ML estimates (not simulated directly):

At the ML-r²SCAN level, TiNbMo2 in P4/mmm (remark: probably metallic, and in good metals electrons carry most of the heat) shows a minimum lattice thermal conductivity of 0.79 W/(m K).